Learned estimates of DFT results for materials that may not exist.

ML-DFT-r2SCAN predicts that a neutral Pd-site vacancy (V_Pd) in orthorhombic Pd5Al3 in Pmma (Pd-rich regime) has a ΔE_f of 1.57 eV.